Approximate values from a learned model for real and hypothetical materials (not calculations):

ML-r²SCAN run on hexagonal PaC₂ in P6/mmm, no. 191 finished: average linear thermal expansivity at T = 300 K = 6.7 10⁻⁶/K